Surrogate-model predictions

When Ge on In's site next to Y on Zn's site in InGaZnO4 in P2/m (an ordered alloy) is calculated with surrogate HSE06, the energy gain upon Ge_In(+1) + Y_Zn(+1) → Ge_In–Y_Zn(+2) is -0.15 eV.

We ran ML-predicted HSE06 on the Ti interstitial with charge 0 in SnO (tetragonal) and found that its long-range migration barrier is 1.08 eV.